These calculated values have been blurred a little, so none is exact

Compound & System & Method & Remark & Result \\
\hline
alpha-GaN & magnesium–silicon defect pair (Mg_Ga–Si_Ga) & approximate hybrid DFT (HSE06) & - & binding energy of the complex (positive means attraction) for Mg_Ga^{-} + Si_Ga^{+} ⇌ (Mg_Ga–Si_Ga)^{0} 0.89 eV \\
α-quartz SiO2 & carbon–hafnium defect pair (C_O–Hf_Si) & approximate hybrid DFT (HSE06) & C_O–Hf_Si(+1) may not be converged; the host may rearrange around C_O–Hf_Si(+1) & binding energy of the complex (positive means attraction) for C_O^{+} + Hf_Si^{0} ⇌ (C_O–Hf_Si)^{+} 0.74 eV \\